Predictions of a model fitted to DFT for materials that may not exist.

| formula | space group | case | method | ΔEf [eV] |
|---|---|---|---|---|
| PtBe5 | F-43m, no. 216 | neutral beryllium monovacancy, Be-rich | ML-r²SCAN+rVV10 | 1.5 |
| SrAl2O(BO3)2 | P21/m | neutral O vacancy, O-rich | ML-DFT (r2SCAN) | 5.8 |
| Cs3Au3Bi2 | Ibam, no. 72 | neutral cesium monovacancy, Cs-rich | ML-DFT (r2SCAN) | 2.0 |
| PbIrO3 | C2/c, no. 15 | neutral iridium monovacancy, Ir-rich | ML-DFT (r2SCAN) | 1.1 |
| Ba4Y3Cr3Cu2O16 | P3_221, no. 154 | neutral oxygen monovacancy, O-rich | ML-DFT (r2SCAN) | 2.7 |
| CaAuIn2 | Cmcm, no. 63 | neutral calcium monovacancy, Ca-rich | ML-DFT (r2SCAN) | 2.4 |
| Na2WHf4O12 | C2/c | neutral Hf vacancy, Hf-rich | ML-r²SCAN+rVV10 | 14.9 |
| ordered GaTe0.5S0.5 | Pnnm, no. 58 | neutral gallium monovacancy, Ga-rich | ML-r²SCAN+rVV10 | 2.2 |
| Sr3Zn3InGa2 | I-42d, no. 122 | neutral indium monovacancy, In-rich | ML-r²SCAN+rVV10 | 1.6 |
| YGe3N3 | C2 | neutral N vacancy, N-rich | ML-DFT (r2SCAN) | 1.7 |
| Cs2CuHgCl6 | I4/mmm, no. 139 | neutral copper monovacancy, Cu-rich | ML-r²SCAN+rVV10 | 2.4 |
| Pd2NiAl | I4/mmm | neutral Ni vacancy, Ni-rich | ML-DFT (r2SCAN) | 0.8 |
| HfO2 | Fm-3m, no. 225 | neutral oxygen monovacancy, O-rich | ML-DFT (r2SCAN) | 6.4 |
| ZnO | Fm-3m, no. 225 | neutral zinc monovacancy, Zn-rich | ML-DFT (r2SCAN) | 4.6 |
| La3Mn2Si3Pt4 | Pmc21 | neutral Mn vacancy, Mn-rich | ML-DFT (r2SCAN) | 0.9 |
| Zr2Si7N14 | Ama2 | neutral N vacancy, N-rich | ML-DFT (r2SCAN) | 1.9 |